crystal  symmetry  system  theory  remark  result
(310) monoclinic Ti2RuO7 surface  #8  -  ML-r2SCAN+rVV10  -  electron work function 6.58 eV
(110) monoclinic Cu2SrAs4 surface  #4  from the bulk band edges  ML-r2SCAN+rVV10  -  VBM depth below vacuum 4.06 eV
cubic InGe14As  #216  Va_Ge migration, path: the easiest  ML-r2SCAN on a learned potential's paths  -  migration energy barrier 0.61 eV
monoclinic LaHo3Se6  #11  -  ML-r²SCAN  -  mh* 0.63 mₑ
monoclinic CaZnCo2Cu2F14  #10  at 300 K  ML-r2SCAN+U  -  κL (isotopically pure) 1.93 W m⁻¹ K⁻¹
Al0.375In0.625As/Al0.625In0.375As heterojunction, coherently strained to (001)-oriented InAs  -  -  ML-HSE06 + spin-orbit coupling  this method failed a lab check  Ev(In0.625Al0.375As) - Ev(In0.375Al0.625As) 0.02 eV
monoclinic SnSb4As3  #6  -  ML-r²SCAN  -  modulus of rigidity (G) 17.6 GPa
SiMn on amorphous Al2O3  -  -  ML-r²SCAN  a learned potential made the glass; this method failed a lab check  EWF 4.22 eV